These calculated values have been blurred a little, so none is exact.

The energy of segregation per defect for a (10-15) grain boundary in Ru with S in hole 3 and C for its roomy atom, according to approximate r2SCAN (VASP, on a learned potential's structure, cutoff ev: 450, mesh ang: 32, semicore: True), is -1.90 eV.
Approximate HSE06 (Ansatz, on a learned potential's structure, mesh ang: 32) energy of segregation per defect for a Σ5 (100) twist boundary in copper with the atom at the spacious site removed: about -0.74 eV.
Checked the approximate r2SCAN meta-GGA energy of segregation per defect for a Σ11(332) grain boundary in Rh, second form, with C in hole 1 and S for its roomy atom and C for its tight atom and got about -0.29 eV.
Approximate r2SCAN (Ansatz, on a learned potential's structure, mesh ang: 32) | a (10-15) grain boundary in ruthenium doped interstitially with sulfur at position 2 | energy of segregation per defect | about -1.93 eV
Density functional theory with approximate r2SCAN (VASP, on a learned potential's structure, cutoff ev: 450, mesh ang: 32) puts the energy of segregation per defect for Cu Σ5(210) GB + 3 O_i (sites 1, 2, 3) at about -0.39 eV.
If approximate r2SCAN (Ansatz, on a learned potential's structure, coarse mesh) is used for a Σ27(115) grain boundary in Rh with Cl in hole 1 and O in hole 3 and Si for its tight atom, the resulting energy of segregation per defect is about -1.46 eV.
System: Mo Σ11(332) GB + O_Mo (loose site) + S_Mo (tight site); functional: approximate r2SCAN (Ansatz, on a learned potential's structure, mesh ang: 32); energy of segregation per defect: about -1.55 eV.
We consider a (10-14) GB in Ru (configuration 2) with interstitial C at site 2 and the Ru atom at the expanded site removed, for which the approximate r2SCAN meta-GGA energy of segregation per defect is -1.31 eV.
